# Surrogate-model predictions for possibly hypothetical materials (not first-principles results)

formula, symmetry, method, estimated VBM–CBM gap [eV]
Hf₂PbO₆, P321, ML-HSE06, 3.45
Al₇Gd₄Mg₂Si₃O₂₃N, C2, ML-HSE06, 4.55
RuHf₁₅O₃₂, P1, ML-HSE06, 2.57
Nb₂Cu₃O₈, C2/c, ML-QSGW, 4.68
Zr3Pd7, P-1, ML-HSE06, 0.00
RhLa₂BaO₅, R3m, ML-HSE06, 1.74
PuCu₂AgCl₈, P1̄, ML-HSE06, 0.34
AlCdSbSe, R3m, ML-G0W0 with spin-orbit coupling, 1.34